Estimates, from a fitted model

Columns: ML-estimated volume per atom [Å³]; ML-estimated highest optical phonon frequency [cm⁻¹]
C7H3Cl2F2IN3: 14.87 3075
SbSeO2F5: 15.36 1023
Be2P2Pd3: 12.92 546
CaSeH2O5: 11.47 2181
Nd7O6Cl9: 19.65 438
Ca3Sb: 32.6 209
RhTbB: 15.73 601
Ge5Br8Cl4: 30.7 306